# Predictions of a model fitted to DFT for materials that may not exist

* Ga2Al2La2PC (space group Cmcm, no. 63): ML-DFT-r2SCAN g(EF) 0.273 per eV per atom
* MnHf2ScN (space group P4/mmm, no. 123): ML-DFT-r2SCAN g(EF) 0.528 per eV per atom
* ZnCa4PC2 (space group Amm2, no. 38): ML-DFT-r2SCAN g(EF) 0.316 per eV per atom
* Mg4MoW2S2 (space group Fmm2, no. 42): ML-r2SCAN+rVV10 g(EF) 0.315 per eV per atom
* Pt3Ag10InCaBa15 (space group P3m1, no. 156): ML-DFT-r2SCAN g(EF) 0.642 per eV per atom
* WIr3 (space group Fm-3m, no. 225): ML-DFT-r2SCAN g(EF) 0.647 per eV per atom
* GaIrBa (space group C2/m, no. 12): ML-DFT-r2SCAN g(EF) 0.580 per eV per atom
* Sr2Au4SiAl3 (space group Amm2, no. 38): ML-DFT-r2SCAN g(EF) 0.377 per eV per atom
* Ba2SrB18 (space group P4/mmm, no. 123): ML-DFT-r2SCAN g(EF) 0.0093 per eV per atom
* CaAg8Pd3Rh (space group Pmma): ML-DFT-r2SCAN g(EF) 0.352 per eV per atom
* La9Co2Pd3 (space group P-3m1): ML-DFT-r2SCAN g(EF) 0.96 per eV per atom
* Ti2ZnSi (space group Fm-3m): ML-DFT-r2SCAN g(EF) 0.646 per eV per atom